Estimates, from a fitted model

Columns: ML-estimated band gap [eV]; ML-estimated thermal conductivity [W/(m K)]
La3In0.97Al0.03FeS7 is 1.56 1.23
zirconium indium silver telluride ZrInAgTe$_4$ is 0.50 0.70
Ga0.5In0.5Ag1.75Sb5.75Se11 is 1.00 0.55
Cr$_2$Nd$_4$GeTe$_4$Se$_6$ is 0.55 0.78
ScSBr is 3.07 3.97
Li$_{0.12}$Na$_{0.88}$AsSe$_2$ is 1.72 0.79
Cu$_2$CdGeS$_{2.9}$Se$_{1.1}$ is 1.84 1.72
chromium silver telluride CrAgTe$_2$ is 0.04 0.64